Calculated results with some random noise added

zinc-blende InP (F-43m), Cd_In-V_P complex by approximate HSE06 => fixed-charge binding energy for Cd_In(-1) + v_P(+3) → Cd_In–v_P(+2) 1.95 eV
monoclinic HfO2, nitrogen in place of one oxygen atom paired with tantalum replacing a hafnium atom by approximate HSE06 (remark: the host may rearrange around N_O–Ta_Hf(+5)) => binding energy (positive if they attract) (N_O(+4) + Ta_Hf(+1) → N_O–Ta_Hf(+5)) -0.89 eV